compound, space group, theory, estimated band gap [eV]
Au2CuSr2, C2/m, ML-r2SCAN, 0.00
AgFSZn, Pcca, ML-r²SCAN+rVV10, 1.55
Y3Co2Ni7, R-3m, ML-r2SCAN, 0.00
Bi8Ir7SiO32, P1, ML-r2SCAN, 0.00
In2STe, R3m, ML-r2SCAN, 0.67
Ni2O4Pa, P2/m, ML-r2SCAN, 0.00
Sb3Te5, Cm, ML-r²SCAN+rVV10, 0.00
Al3Ba9Na3O23Te4, P3, ML-r2SCAN, 3.15
Co5GaY12, Immm, ML-r2SCAN, 0.00
SnZr4, Pnnm, ML-r2SCAN, 0.00
La2NiSi3, Fmmm, ML-r2SCAN, 0.00
Cs2Mg6Te3As2S, P42/mmc, ML-r2SCAN, 2.00
MgNU3, Pm-3m, ML-r2SCAN, 0.00
Ce3BeCrS7, P63, ML-r2SCAN, 0.36
As2HfSb2Zr, P422, ML-r2SCAN, 0.00
AgCu3Tc2ThZr, Pmm2, ML-r2SCAN, 0.00